Surrogate-model predictions

{"formula": "InGaN2 (100) [wurtzite (11-20)] grown on GaP (110)", "xc": "ML-r2SCAN+rVV10", "work of separation [J/m²]": 1.36}
{"formula": "interface between Rh (001) and rock salt-structured KCl (001)", "xc": "ML-r2SCAN+rVV10", "remark": "this method failed a lab check: a work of adhesion's change between two substrates", "work of separation [J/m²]": 0.58}
{"formula": "Ce(111) on N-ended Ta2N(11−21) (ε-Fe2N structure)", "xc": "ML-r2SCAN+rVV10", "remark": "this method has passed no lab check, and failed one on pairs that react", "work of separation [J/m²]": 3.12}
{"formula": "I4/mmm TiGa3(001) on Fm-3m VN(100)", "xc": "ML-r2SCAN+rVV10", "work of separation [J/m²]": 2.07}
{"formula": "W2C (010) grown on HfH2 (112)", "xc": "ML-r2SCAN+rVV10", "work of separation [J/m²]": 3.55}
{"formula": "Pm-3m NiAl(110) on C2/m Ti8Se3(20-1)", "xc": "ML-r2SCAN+rVV10", "work of separation [J/m²]": 3.42}
{"formula": "Rh (100) grown on Ir2P (111)", "xc": "ML-r2SCAN+rVV10", "work of separation [J/m²]": 4.23}
{"formula": "Sr2Sn (001) grown on BeO (10-10)", "xc": "ML-r2SCAN+rVV10", "work of separation [J/m²]": 0.87}
{"formula": "Zr(0001) on KTaO3(110) (cubic perovskite structure)", "xc": "ML-r2SCAN+rVV10", "remark": "this method failed a lab check: a work of adhesion's change between two substrates", "work of separation [J/m²]": 2.25}
{"formula": "Bi4Se3 (0001) grown on SbI3 (01-12)", "xc": "ML-r2SCAN+rVV10", "remark": "this method failed a lab check: work of separation", "work of separation [J/m²]": 0.24}
{"formula": "interface between CuZn (110) and aluminium diboride-structured ScB2 (10−11)", "xc": "ML-r2SCAN+rVV10", "remark": "this method has passed no lab check, and failed one on pairs that react", "work of separation [J/m²]": 2.69}
{"formula": "P63/mmc PtSn(10-11) on Cmcm Pd3Te2(110)", "xc": "ML-r2SCAN+rVV10", "work of separation [J/m²]": 2.19}